Crystal & Symmetry & Method & Cohesive energy per atom [eV/atom] \\
\hline
Ag$_{3}$In$_{3}$Al$_{2}$La$_{3}$Ge$_{4}$ & P-3m1, trigonal & ML-r2SCAN & 3.8 \\